About these data: all values are estimated by a machine-learned model of the named method and are neither calculated nor measured. Some random noise has been added.

Turning to an extra Zn atom between lattice sites at the interface of RhGa on Si(111) (remark: an idealized interface), the estimated r2SCAN meta-GGA dopant segregation energy amounts to about -2.8 eV.
Checked the estimated r2SCAN meta-GGA minimum segregation energy (interface minus semiconductor interior, at the most favourable site) for an interstitial Co atom at the boundary between Si(111) and a film of ScPt (remark: an idealized interface) and got -1.6 eV.
The association energy (neutral pair from neutral constituents, positive = bound) for a Zn atom occupying a Ga lattice site neighboring the vanadium interstitial in monoclinic Ga2O3, according to estimated HSE06 hybrid DFT, is 4.8 eV.
Within estimated r2SCAN+rVV10, the relaxed separation energy per unit area for the Ag(111)/LaOBr(001) (matlockite structure) stack with S at a coverage of 0.58 ML between the layers (remark: this method failed a lab check: a work of adhesion's change between two substrates) comes to 0.2 J m⁻².
The estimated r2SCAN meta-GGA prediction for the impurity-modified work of separation of Ni(111) in contact with RuO$_2$(100) (rutile structure) across an interface containing O impurities at 7.2e14 cm⁻² (remark: not checked against measurements) is 2.0 J m⁻².
[estimated r2SCAN meta-GGA] The work of separation for Ni(001) on RuO$_2$(100) (rutile structure) with Cl at 1/3 monolayer coverage between them (remark: not checked against measurements) is about 0.5 J m⁻².
Checked the estimated r2SCAN meta-GGA segregation energy (minimum dopant energy over interface sites minus its energy within the semiconductor) for W at an interstitial site at the boundary between SiGe(110) and a film of NbSn$_2$ (remark: an idealized interface) and got -2.28 eV.
Estimated HSE06 hybrid DFT predicts the association energy (isolated defects minus complex) for neutral pair from neutral constituents for a vacancy–Be defect pair (v_As–Be_Al) in B3 aluminium arsenide to be about 2.21 eV.
For a system consisting of Cu(111)/Ta-terminated TaN(0001) (tungsten carbide structure) with 2/3 ML of Mg between film and substrate (remark: not checked against measurements), the estimated r2SCAN meta-GGA work of adhesion (energy per area to part the interface into relaxed surfaces, leaving the impurity where the energy is lower) is 2.5 J m⁻².
The estimated HSE06 hybrid DFT prediction for the binding energy (positive if they attract) (between neutral defects) of the Bi–Cr complex (Bi_As–Cr_i) in zinc-blende BAs is 0.2 eV.
